{"formula": "orthorhombic V6ZnFe2Ge4Pd12", "sg": "Pmm2", "xc": "ML-r2SCAN", "bulk modulus B_0 [GPa]": 164}
{"formula": "triclinic Li2VZn2O8", "sg": "P1", "xc": "ML-r2SCAN+U", "bulk modulus B_0 [GPa]": 64}